compound  theory  volumetric mass density [g/cm³]
amorphous Te46Ga19As14S11Ge10  an ML model of a learned potential  4.96
amorphous Se59Te41  an ML model of a learned potential  4.93
amorphous Mg53Si47 oxynitride with 12% N  an ML model of a learned potential  2.73
amorphous Te71Sb20Ga9  an ML model of a learned potential  5.86